These calculated values have been blurred a little, so none is exact.

For N on O's site next to interstitial Li in wurtzite ZnO (P63mc), the approximate HSE06 hybrid DFT complex binding energy (neutral defects, positive = bound) is 2.09 eV.
Turning to a substitutional As impurity at the Si site paired with a H interstitial defect in 4H-SiC (P63mc), the approximate HSE06 hybrid DFT complex binding energy (neutral defects, positive = bound) amounts to about 1.6 eV.
Going by approximate HSE06 hybrid DFT, the complex binding energy (neutral defects, positive = bound) for a substitutional Si impurity at the La site paired with a substitutional Y impurity at the La site in A-type La2O3 should be about -0.11 eV.
Note on Mg on Ga's site next to interstitial Li in zinc-blende GaAs (F-43m): complex binding energy (neutral defects, positive = bound) with approximate HSE06 hybrid DFT is about 1.50 eV.
